Surrogate-model predictions

| crystal | functional | remark | result |
|---|---|---|---|
| I41/a CaMoO4(001) on P21/m HfSe3(101) | estimated r²SCAN+rVV10 | - | work per unit area to separate the interface into two free surfaces 0.43 J m-2 |
| Al(111) on Ti-ended CaTiO3(010) (orthorhombic perovskite structure) | estimated r²SCAN+rVV10 | this method failed a lab check: a work of adhesion's change between two substrates | reversible work per unit area to separate the interface into two free surfaces 1.46 J m-2 |
| NiSi2 (111)/Ba3SnO (111) interface | estimated r²SCAN+rVV10 | - | work per unit area to separate the interface into two free surfaces 1.96 J m-2 |
| RbTmO2 (0001)/WSe2 (0001) interface | estimated r²SCAN+rVV10 | - | work per unit area to separate the interface into two free surfaces 0.32 J m-2 |
| ThNi2 (10-10)/Ba2PbO4 (110) interface | estimated r²SCAN+rVV10 | this method failed a lab check: work of separation | work per unit area to separate the interface into two free surfaces 3.12 J m-2 |
| Fm-3m Au(110) on P63/mmc Sr(0001) | estimated r²SCAN+rVV10 | - | work per unit area to separate the interface into two free surfaces 2.63 J m-2 |
| fcc Co (100)/FeS2 (100) interface | estimated r²SCAN+rVV10 | this method failed a lab check: work of separation | work per unit area to separate the interface into two free surfaces 2.52 J m-2 |
| ZrTe (11-20)/V (110) interface | estimated r²SCAN+rVV10 | - | work per unit area to separate the interface into two free surfaces 2.83 J m-2 |
| Hf3Si2 (110)/GeSb2Te4 (0001) interface | estimated r²SCAN+rVV10 | this method failed a lab check: work of separation | work per unit area to separate the interface into two free surfaces 2.47 J m-2 |
| MgB2 (10-11)/δ-NbN (100) interface | estimated r²SCAN+rVV10 | - | work per unit area to separate the interface into two free surfaces 2.04 J m-2 |
| ErMg (111)/LaMg2 (100) interface | estimated r²SCAN+rVV10 | - | work per unit area to separate the interface into two free surfaces 1.98 J m-2 |
| Fd-3m ScNi2(110) on P42/mnm IrO2(110) | estimated r²SCAN+rVV10 | - | work per unit area to separate the interface into two free surfaces 4.44 J m-2 |
| Cr (100)/CdTe (111)A interface | estimated r²SCAN+rVV10 | this method failed a lab check: work of separation | work per unit area to separate the interface into two free surfaces 1.41 J m-2 |
| P-6m2 TaN(10-10) on Pbcm CaNb2O4(100) | estimated r²SCAN+rVV10 | this method failed a lab check: work of separation | work per unit area to separate the interface into two free surfaces 2.16 J m-2 |
| rutile-structured RuO2 (101) with a Ce (111) overlayer | estimated r²SCAN+rVV10 | this method has passed no lab check, and failed one on pairs that react | reversible work per unit area to separate the interface into two free surfaces 5.29 J m-2 |
| TiH2 (112)/hexagonal GaN (11-20) interface | estimated r²SCAN+rVV10 | this method failed a lab check: work of separation | work per unit area to separate the interface into two free surfaces 1.99 J m-2 |